Machine-learning estimates for real and hypothetical materials.

formula & method & remark & density (d) [g/cm³] \\
\hline
non-crystalline 64.7Al$_2$O$_3$·20.7ZrO$_2$·7.8B$_2$O$_3$·6.9SiO$_2$ & ML-r²SCAN+rVV10 & a learned potential made the glass & 3.40 \\
non-crystalline Si$_{48}$As$_{28}$Se$_{24}$ & ML-r²SCAN+rVV10 & a learned potential made the glass & 3.54 \\
non-crystalline (Ga$_2$O$_3$)$_{0.473}$(In$_2$O$_3$)$_{0.312}$(SnO$_2$)$_{0.214}$ & ML-r²SCAN+rVV10 & a learned potential made the glass & 6.08 \\
non-crystalline 53.8La$_2$O$_3$·46.2WO$_3$ & ML-r²SCAN+rVV10 & a learned potential made the glass & 6.47 \\
amorphous Si90Ga10 oxide & ML-r²SCAN+rVV10 & a learned potential made the glass & 2.39 \\
amorphous In75Zn17Ga5Mg3 oxide & ML-r²SCAN+rVV10 & a learned potential made the glass & 6.58 \\
non-crystalline Al$_{54}$Te$_{46}$ & ML-r²SCAN+rVV10 & a learned potential made the glass & 4.27 \\
non-crystalline 71SiO$_2$·15.5Ta$_2$O$_5$·13.5La$_2$O$_3$ & ML-r²SCAN+rVV10 & a learned potential made the glass & 4.62 \\
amorphous Ta$_{0.79}$Zn$_{0.09}$Ba$_{0.06}$Hf$_{0.06}$O$_{x}$ & ML-r²SCAN+rVV10 & a learned potential made the glass & 7.53 \\
a-W$_{52}$Mo$_{48}$ & ML-DFT-r2SCAN & a learned potential made the glass & 14.66 \\
amorphous Si63Hf37 oxynitride with 50% N & ML-r²SCAN+rVV10 & a learned potential made the glass & 5.55 \\
amorphous Ti63Nb14Mg14Si9 oxide & ML-r²SCAN+rVV10 & a learned potential made the glass & 3.85 \\
a-Co$_{81}$Sn$_7$B$_{12}$ & ML-DFT-r2SCAN & a learned potential made the glass & 8.62 \\
non-crystalline Ti$_{0.82}$La$_{0.18}$O$_{1.77}$N$_{0.093}$ & ML-r²SCAN+rVV10 & a learned potential made the glass & 4.53 \\
a-Ni$_{29}$Zr$_{25}$Co$_{12}$B$_{34}$ & ML-DFT-r2SCAN & a learned potential made the glass & 7.19 \\
non-crystalline 64.9SiO$_2$·28.7WO$_3$·6.4Al$_2$O$_3$ & ML-r²SCAN+rVV10 & a learned potential made the glass & 3.38 \\
non-crystalline Ga$_9$Te$_{60}$Se$_{31}$ & ML-r²SCAN+rVV10 & a learned potential made the glass & 5.32 \\
amorphous Sn67In24Ga9 oxide & ML-r²SCAN+rVV10 & a learned potential made the glass & 6.58 \\
amorphous Ag32Te68 & ML-r²SCAN+rVV10 & a learned potential made the glass & 6.96 \\
non-crystalline 67.9SnO$_2$·14.9Al$_2$O$_3$·13.1ZnO·4.2Ga$_2$O$_3$ & ML-r²SCAN+rVV10 & a learned potential made the glass & 5.78 \\
amorphous Si40Te51Se9 & ML-r²SCAN+rVV10 & a learned potential made the glass & 4.08 \\
non-crystalline 47.8Bi$_2$O$_3$·26.1P$_2$O$_5$·26.1TiO$_2$ & ML-r²SCAN+rVV10 & a learned potential made the glass & 6.47 \\
non-crystalline 58.6HfO$_2$·10.5La$_2$O$_3$·15.5GeO$_2$·15.5TiO$_2$ & ML-r²SCAN+rVV10 & a learned potential made the glass & 7.36 \\
amorphous Ge62Si38 oxide & ML-r²SCAN+rVV10 & a learned potential made the glass & 3.10 \\
non-crystalline 53SiO$_2$·21SrO·14TiO$_2$·12HfO$_2$ & ML-r²SCAN+rVV10 & a learned potential made the glass & 3.82 \\
non-crystalline Ge$_{26}$As$_{10}$Se$_{64}$ & ML-r²SCAN+rVV10 & a learned potential made the glass & 4.19 \\
non-crystalline 58.7P$_2$O$_5$·34.7SiO$_2$·6.6B$_2$O$_3$ & ML-r²SCAN+rVV10 & a learned potential made the glass & 2.46 \\
non-crystalline (CaO)$_{0.68}$(ZnO)$_{0.32}$ & ML-r²SCAN+rVV10 & a learned potential made the glass & 3.69 \\
non-crystalline Ge$_{22}$Sb$_{26}$Se$_{52}$ & ML-r²SCAN+rVV10 & a learned potential made the glass & 5.02 \\
non-crystalline Zr$_6$B$_{79}$N$_{15}$ & ML-DFT-r2SCAN & a learned potential made the glass & 4.58 \\
non-crystalline Mg$_9$As$_{91}$ & ML-r²SCAN+rVV10 & a learned potential made the glass & 4.64 \\
non-crystalline 32.1B$_2$O$_3$·50.7SiO$_2$·17.2Ta$_2$O$_5$ & ML-r²SCAN+rVV10 & a learned potential made the glass & 3.51 \\